Estimated by a model fitted to DFT

Pd$_{16}$S$_{7}$(110) on lithium peroxide (11$\bar{2}$0); ML-r2SCAN+rVV10 (remark: this method failed a lab check: work of separation); interfacial work of separation 1.34 J/m^2
tantalum disilicide (10$\bar{1}$1) on molybdenum(110); ML-r2SCAN+rVV10; interfacial work of separation 4.33 J/m^2
niobium diselenide (0001) on GST(0001); ML-r2SCAN+rVV10 (remark: this method failed a lab check: work of separation); interfacial work of separation 0.33 J/m^2
thallium chloride (100) on calcium oxide (100); ML-r2SCAN+rVV10; interfacial work of separation 0.28 J/m^2